Learned estimates of DFT results for known or invented materials (not calculations):

Task: estimate the ML-HSE06, on the structure from r2SCAN result for ScBi3O6 [P6322].
Answer: electronic permittivity in HSE06 5.5

Q: What does ML-r2SCAN+rVV10 give for Cu2CdTiS4 [I-4]?
A: The formation energy is -0.8 eV/atom.

Task: estimate the ML-r2SCAN with HSE06 band edges result for Br at the O position (Br$_\text{O}$) in barium tetragermanate-type BaSi$_{4}$O$_{9}$ [P321] (in the growth that favours it most) (remark: further charges may be stable).
Answer: formation energy with Fermi level in mid gap 2.7 eV

Q: What does ML-r2SCAN and r2SCAN+rVV10 give for CuMn$_{2}$Sc$_{2}$KS$_{6}$ [P$\bar{1}$]?
A: The static dielectric constant is 16.

Q: What does ML-HSE06 + spin-orbit coupling give for the Al$_{0.125}$In$_{0.875}$As/In$_{0.5}$Al$_{0.4375}$Ga$_{0.0625}$As heterojunction, (001) orientation, at the in-plane lattice constant of InAs (remark: this method failed a lab check)?
A: The electron barrier from the first layer into the second is 0.4 eV.

Task: estimate the ML-r2SCAN+rVV10 with HSE06 band edges result for a Sb monovacancy (V$_\text{Sb}$) in AgCs$_{5}$Sb$_{2}$ [R$\bar{3}$m] (in the growth that favours it most) (remark: further charges may be stable).
Answer: formation energy with Fermi level in mid gap 1.0 eV

Task: estimate the ML-r2SCAN+rVV10 result for MnZn$_{4}$Se$_{5}$(11$\bar{2}$0) surface [R3m].
Answer: ionization potential 5.9 eV

Task: estimate the ML-r2SCAN+rVV10 result for I-4 ZnAl2Se4(100) on Cm ScAl3N4(010) [wurtzite (11-20)] (remark: this method failed a lab check).
Answer: work of separation 0.3 J/m²

Q: What does ML-r2SCAN+rVV10 give for a neutral Au vacancy in Sb2Au [Cmcm] (Au-rich)?
A: The formation energy is 0.7 eV.

Q: What does an ML model of a dielectric-dependent hybrid + spin-orbit coupling give for the AgNb$_{0.25}$Ta$_{0.75}$O$_{3}$/KTaO$_{3}$ heterojunction, (001) orientation, at the in-plane lattice constant of K$_{0.5}$Ag$_{0.5}$NbO$_{3}$ (remark: this method failed a lab check)?
A: The electron barrier from the first layer into the second is 0.2 eV.

Q: What does ML-DFT-r2SCAN give for amorphous (SiO$_{2}$)$_{0.729}$(MgO)$_{0.229}$(Sc$_{2}$O$_{3}$)$_{0.042}$ (remark: a learned potential made the glass)?
A: The formation energy is -3.0 eV/atom.

Q: What does ML-r2SCAN with hybrid band edges give for amorphous Mg0.7Be0.3O1 on 4H-SiC (remark: a learned potential made the glass; this method failed a lab check)?
A: The electron barrier is 0.4 eV.

Task: estimate the ML-DFT-r2SCAN result for Co2NiPt [Ama2].
Answer: plasma frequency 5.5 eV

Task: estimate the ML-DFT-r2SCAN result for Al$_{3}$Nb$_{5}$B(0001) surface [P6$_{3}$/mcm].
Answer: work function 3.7 eV

Task: estimate the ML-DFT-r2SCAN result for a dilute Mn solute in Zr [P63/mmc].
Answer: heat of solution from its element 0.4 eV

Q: What does ML-DFT-r2SCAN give for HfDyF$_{7}$ [P2/m]?
A: The hole mass is 11 m_e.